README: all listed values are machine-learned estimates of what the stated method would give and should not be cited as calculations or measurements. Some random noise has been added.

Within estimated r²SCAN+rVV10, the relaxed work of separation for the Sc(0001)/B-ended ZrB₂(0001) interface with N at a dose of 1.2e15 cm^-2 (remark: this method has passed no lab check, and failed one on pairs that react) comes to 2.6 J/m².
When a pair made of a Zr interstitial and a substitutional vanadium dopant in Si-I is treated with estimated HSE, the binding energy (positive if they attract) (between neutral defects) is 2.0 eV.
With exchange and correlation described by estimated HSE, the trap binding energy (last interstitial only, all species neutral, positive if trapped) for a monovacancy with two Ga substituted in its first shell in silicon-I after capturing one Nb atom in an interstitial position is about 2.6 eV.
Turning to an overlayer of V(110) on V-ended V₂AlC(0001) with Cl at a dose of 1.2e15 cm^-2 at the buried interface (remark: not checked against measurements), the estimated r²SCAN impurity-modified work of separation amounts to about 1.33 J/m².
